These calculated values have been blurred a little, so none is exact

## AlAs (space group F-43m), S migration by the interstitial mechanism, zinc-blende, charge 0
approximate r²SCAN results
energy barrier for three-dimensional migration: 1.13 eV

## 2H-WSe2, P-N pair (P_Se–N_Se)
approximate HSE06 results
remark: N_Se–P_Se(-2) has its parts in two layers
Ec − ε(-1/-2): 1.07 eV

## MgO, Ga-Al pair (Ga_Mg–Al_Mg)
approximate HSE06 results
binding energy of the complex (energy released on pairing) for Al_Mg⁺¹ + Ga_Mg⁺¹ -> (Al_Mg–Ga_Mg)⁺²: -0.66 eV

## A-La2O3, O-Y pair (O_i–Y_La)
approximate HSE06 results
remark: the host may rearrange around O_i(+2)
binding energy of the complex (energy released on pairing) for Y_La⁰ + O_i⁺² -> (Y_La–O_i)⁺²: 1.28 eV

## 4H-SiC, Si-N pair (Si_C–N_C)
approximate HSE06 results
binding energy of the complex (energy released on pairing) for neutral defects: -0.32 eV

## c-In2O3, F-N pair (F_i–N_O)
approximate HSE06 results
remark: N_O–F_i(0) can rearrange into a lower defect; the host may rearrange around N_O–F_i(0); N_O–F_i can rearrange into a lower defect
ε(0/-1) − Ev: 1.93 eV

## Ge, H-F pair (H_i–F_i)
approximate HSE06 results
binding energy of the complex (energy released on pairing) for F_i⁻¹ + H_i⁺¹ -> (F_i–H_i)⁰: 0.52 eV

## corundum (Al2O3), O-Ge pair (O_i–Ge_Al)
approximate HSE06 results
ε(+2/+1) − Ev: 0.92 eV

## monoclinic HfO2 (space group P21/c), Si on Hf's site next to interstitial O
approximate HSE06 results
binding energy of the complex (energy released on pairing) for neutral defects: 1.14 eV

## monoclinic Ga2O3, N-Mg pair (N_O–Mg_Ga)
approximate HSE06 results
ε(-1/-2) − Ev: 2.86 eV

## rhombohedral LaAlO3 (space group R-3c, No. 167), H_i diffusion, rhombohedral, charge state +1
approximate HSE06 results
energy barrier for three-dimensional migration: 0.9 eV

## Si2N2O (space group Cmc21), N on O's site next to O on N's site
approximate HSE06 results
ε(+1/0) − Ev: 0.94 eV